Machine-learning estimates, not calculations

monoclinic HfO2 (P21/c), Si on Hf's site next to interstitial Cr by ML-predicted HSE06 (remark: shallow levels aren't counted) → ε(0/-1) referenced to the valence band edge 4.55 eV
3C-SiC, Bi_C–V_C pair, q = 0 by surrogate r2SCAN → hopping barrier for long-range diffusion 5.73 eV
diamond cubic Si (Fd-3m), B_Si-Pd_Si complex by ML-estimated HSE06 → binding energy in the neutral charge state 0.8 eV
orthorhombic Si2N2O, one Sn atom in place of a host Si atom in the first coordination shell of a single N atom replacing O by ML-estimated HSE06 (remark: shallow levels aren't counted) → energy of the +2/0 transition above the valence band top 0.45 eV
tungstenite (WS2) (P63/mmc), B substituting for W next to C at a S site by ML-predicted HSE06 → binding energy (positive if they attract) (B_W(-1) + C_S(-1) → B_W–C_S(-2)) -0.04 eV
β-Ga2O3, N on O's site next to interstitial C by surrogate HSE06 (remark: shallow levels aren't counted) → ε(+3/+2) referenced to the valence band edge 0.94 eV